# Estimates from a network trained on simulations for materials that may not exist (not simulated directly)

## Y4Mg3Cu in P4/mmm, (103) surface
ML-LDA results
electron work function: 3.61 eV

## Si9Ag6Ru3O11 in P4/mmm, (110) surface
ML-LDA results
electron work function: 4.96 eV

## SrBi2 in Imma, (101) surface
ML-r²SCAN results
electron work function: 3.61 eV

## AlZn5Ba in Pnma, (110) surface
ML-r2SCAN+rVV10 results
electron work function: 3.25 eV

## Pt6CuGa in Fm-3m, (221) surface
ML-r²SCAN results
electron work function: 5.15 eV

## HfZn3Co6Si12Ni2 in Cm, (010) surface
ML-GGA-PBEsol results
electron work function: 4.73 eV

## LiCd7 in Fm-3m, (111) surface
ML-r²SCAN results
electron work function: 3.91 eV

## Hf2Zr6PAu2C5 in R-3m, (0001) surface
ML-r²SCAN results
electron work function: 4.06 eV